At the ML-DFT-r2SCAN level, Li8PbO6 (R-3, no. 148) shows a static dielectric constant of 11.8.
According to ML-DFT-r2SCAN, a Tc3W/a-HfO2 gate stack (remark: a learned potential made the glass) has an unrelaxed interfacial separation energy per unit area of 2.64 J m⁻².
At the ML model of the study of a defect (r2SCAN, against HSE06's band edges, with one trapped carrier's self-interaction removed) level, F_S in ordered ZnSe0.875S0.125 (F-43m, no. 216) (remark: further charges may be stable) shows a ΔE_f of the defect at midgap under optimal growth conditions for its formation of 0.94 eV.
At the ML-DFT-HSE06 level, Ba on K's site in K2BaMo2O8 (R-3m) (remark: further charges may be stable) shows an ε(+/0) − E_v of 4.88 eV.
At the ML-DFT-r2SCAN level, Sr2Hf7In2Ni2 (P3m1, no. 156) shows a plasma frequency of 2.15 eV.
At the ML-r2SCAN with hybrid band edges level, 4H-SiC covered by a-Ge2Ta2O7 (remark: a learned potential made the glass; this method failed a lab check) shows an electron injection barrier of 0.54 eV.
According to ML-DFT-r2SCAN, the (10-14) facet of ScTi2GeP2 (R-3m, no. 166) has a work function of 4.17 eV.
At the ML-r2SCAN+rVV10 level, C13H21NO3 (P2_1, no. 4) shows a m_h* of 12.7 m₀.
According to ML-DFT-r2SCAN, ScZrCu10 (Cmmm) has an incompressibility of 141 GPa.
According to ML-r2SCAN+rVV10, Sr2PdSe (I4_1/amd, no. 141) has an incompressibility of 41.1 GPa.
At the ML-DFT-HSE06 level, IrWSe5 (P-1) shows an estimated electronic band gap of 0.00 eV.
According to ML-DFT-r2SCAN, Mg2Al4Ga4Pd (P4_2/n, no. 86) has a heat of formation of -0.14 eV atom⁻¹.